Surrogate-model predictions

Calculations on an interstitial Cu atom neighboring an interstitial K atom in c-elemental silicon with surrogate HSE06 hybrid DFT (remark: shallow levels aren't counted) yield a (+/0) defect level above the top of the valence band of 1 eV. With ML-predicted HSE06 hybrid DFT, we obtain for Lu substituting for Ti neighboring Mg substituting for Ti in tetragonal strontium titanium trioxide (I4/mcm) (remark: shallow levels aren't counted) a (0/-) defect level above the top of the valence band of 0.49 eV. Calculations on In substituting for Sn neighboring In substituting for Sn in rutile tin(IV) oxide with ML-HSE06 hybrid DFT (remark: shallow levels aren't counted) yield a (+/0) defect level above the top of the valence band of 0.13 eV. With ML-estimated HSE06 hybrid DFT, we obtain for Se substituting for O neighboring W substituting for Hf in hafnium zirconate (HfZrO<sub>4</sub>) (Pc) (ordered alloy) (remark: shallow levels aren't counted) a (4+/2+) defect level above the top of the valence band of 1.37 eV.